Machine-learning estimates, not calculations

Q: What does ML-estimated r2SCAN+rVV10 give for CuPd (110) on La2SiO5 (100) (X1 oxyorthosilicate type) (remark: this method failed a lab check: a work of adhesion's change between two substrates)?
A: The interfacial work of separation is 1.1 J m-2.

Q: What does ML-estimated r2SCAN+rVV10 give for Cmcm CrB (010) on a P-3m1 CaZn2P2 (0001) substrate (remark: this method failed a lab check: work of separation)?
A: The interfacial work of separation is 2.4 J m-2.